Output of a DFT surrogate:

| Crystal | Symmetry | Case | Method | Remark | Result |
|---|---|---|---|---|---|
| orthorhombic As2MgP2Sn2Zn | Pna21 | Zn–Sn antisite pair, charge: 0 | ML-r2SCAN | - | formation energy of a close antisite pair 0.77 eV |
| amorphous SiO2/HfO2 with an oxide layer of 75% Ti and 25% Zr | - | - | ML-r2SCAN | a learned potential made the glass; this method failed a lab check; the HfO2 is largely crystalline | threshold voltage shift -0.066 V |
| hexagonal BIn2O12P3 | P63/m | - | ML-r2SCAN | - | high-frequency dielectric constant 2.68 |
| tetragonal Al2ScTi | P4/mmm | - | ML-r2SCAN | - | Drude plasma energy ħΩ_p 3.59 eV |
| ThMoTcGe2 | I4/mmm | - | ML-r2SCAN | - | Drude plasma energy ħΩ_p 3.37 eV |
| triclinic PS2Se2Y | P-1 | - | ML-r2SCAN+rVV10 | - | effective mass of a hole (m*h) 1.62 mₑ |
| (102)-oriented tetragonal As2BeSi surface | I-42d | from the bulk band edges | ML-HSE06 | - | ionisation energy 5.54 eV |
| (20-1)-oriented monoclinic Ga2O9Y4 surface | P21/c | - | ML-r2SCAN | - | meta-GGA (r2SCAN) adsorption energy for *F -0.23 eV |
| amorphous Ta52W31Ge17 oxide | - | - | ML-r2SCAN | a learned potential made the glass | dielectric constant κ (static) 13.3 |
| Pt3Ga/c-BN(110) interface | - | - | ML-r2SCAN with HSE06 band edges | this method failed a lab check | Schottky barrier to the conduction band 2.88 eV |
| film of Cu(001) on CaO(001) | - | - | ML-r2SCAN+rVV10 | this method failed a lab check | ideal work of separation 0.88 J m-2 |
| orthorhombic K4O10U3 | Amm2 | H_i | ML-HSE06 | further charges may be stable | (+1/0) charge transition level above the VBM 1.89 eV |
| CsTbCdSe3 | Cm | Se vacancy | ML-DD-RSH-CAM | further charges may be stable; 4f levels left out | (+1/0) charge transition level above the VBM 1.65 eV |
| (111)-oriented tetragonal GaPSr surface | P4/nmm | - | ML-r2SCAN | - | E_vac − EF 3.45 eV |
| GdScO3(001) [Pnma] covered by Ti(0001) [P63/mmc] | - | - | ML-r2SCAN+rVV10 with HSE06 band edges | this method failed a lab check; 4f levels left out | Schottky barrier to the conduction band 1.80 eV |
| Ta3Au/Ge(111) interface | - | - | ML-r2SCAN with HSE06 band edges | this method failed a lab check | Schottky barrier to the conduction band 0.53 eV |